Machine-learning estimates, not calculations

ML-predicted r2SCAN+rVV10 predicts that the ScB2(0001)/hexagonal La(0001) interface has an ideal work of separation of 4.18 J/m².
ML-predicted r2SCAN+rVV10 predicts that the YMg(110)/HfH2(101) interface has an ideal work of separation of 2.11 J/m².
ML-predicted r2SCAN+rVV10 gives the HfS3(001)/Sr2Sn(100) interface an ideal work of separation of 1.06 J/m².
ML-predicted r2SCAN+rVV10 gives the LaCu2(10-10)/YSi(001) interface an ideal work of separation of 2.7 J/m².
ML-predicted r2SCAN+rVV10 gives the ZrTe(10-11)/LuVO4(110) interface (remark: this method failed a lab check: work of separation) an ideal work of separation of 1.69 J/m².
ML-predicted r2SCAN+rVV10 predicts that the Rh(111)/CdAs2(100) interface (remark: this method failed a lab check: work of separation) has an ideal work of separation of 2.24 J/m².
ML-predicted r2SCAN+rVV10 gives the RuAl(111)/CuAl2(110) interface an ideal work of separation of 5.13 J/m².
ML-predicted r2SCAN+rVV10 gives the ErMg(100)/BaMg2As2(0001) interface (remark: this method failed a lab check: work of separation) an ideal work of separation of 1.53 J/m².